Estimated by a model fitted to DFT

Formula  Method  Remark  Work of separation W_sep [J m⁻²]
cubic ScRh3(100)/tetragonal Cu2ZnSnSe4(001) interface  estimated r²SCAN+rVV10  this method failed a lab check: work of separation  2.72